Approximate values from a learned model for materials that may not exist (not simulated directly)

When P63/mmc Mg(10-11) on Pc Ag2ZnSiS4(010) is calculated with ML-r²SCAN+rVV10, the interfacial dipole shift is -0.70 eV. When a film of cubic CaS(100) on cubic BAs(110), lattice match 2 is calculated with ML-r²SCAN+rVV10, the interfacial dipole shift is -0.87 eV. We ran ML-r²SCAN+rVV10 on a film of orthorhombic PtGe2(110) on cubic Cu2O(110) and found that its interfacial dipole shift is 0.41 eV. We ran ML-r²SCAN+rVV10 on a film of cubic CaS(100) on cubic BaSnO3(110), lattice match 4 and found that its interfacial dipole shift is -0.18 eV. We ran ML-r²SCAN+rVV10 on P6322 Ni3N(10-11) on P63/mmc MoTe2(0001) and found that its interfacial dipole shift is 0.28 eV. We ran ML-r²SCAN+rVV10 on a film of hexagonal Pt2Ge(11-21) on hexagonal InGaO3(11-20) and found that its interfacial dipole shift is 0.65 eV. When P4132 Nb3Al2C(100) on F-43m AlP(110) is calculated with ML-r²SCAN+rVV10, the interfacial dipole shift is -0.71 eV. We ran ML-r²SCAN+rVV10 on a film of trigonal TiS2(0001) on orthorhombic InGaN2(010) [wurtzite (10-10)] and found that its interfacial dipole shift is 0.95 eV. When a film of hexagonal GaS(0001) on rhombohedral RbLaSe2(10-14) is calculated with ML-r²SCAN+rVV10, the interfacial dipole shift is 0.11 eV. We ran ML-r²SCAN+rVV10 on F-43m ErNiSb(110) on I4/mmm Sr2TiO4(001) and found that its interfacial dipole shift is 2.39 eV. When R-3m KPrO2(10-14) on P63mc ZnO(10-10) is calculated with ML-r²SCAN+rVV10, the interfacial dipole shift is -2.21 eV. When P213 RhSi(110) on I4/mmm Sr2TiO4(001) is calculated with ML-r²SCAN+rVV10, the interfacial dipole shift is 3.60 eV. We ran ML-r²SCAN+rVV10 on a film of monoclinic TaSe3(001) on tetragonal Ba2OTe(001) and found that its interfacial dipole shift is 1.28 eV. When a film of hexagonal Zn(0001) on orthorhombic InVO4(010) is calculated with ML-r²SCAN+rVV10, the interfacial dipole shift is -2.06 eV. When a film of hexagonal Mo2GaC(0001) on orthorhombic MgSiN2(100) is calculated with ML-r²SCAN+rVV10, the interfacial dipole shift is 1.12 eV. We ran ML-r²SCAN+rVV10 on a film of monoclinic Nb2Se3(10-1) on orthorhombic Nd2S3(100) and found that its interfacial dipole shift is 0.01 eV.